Formula & Space group & Theory & Result \\
\hline
K6Na4Ca10F3 & #166 & ML-r2SCAN & bulk modulus 10.7 GPa \\
Zn4GaFe3Ir6Rh7 & P4/mmm & ML-r2SCAN & formation energy -0.26 eV per atom \\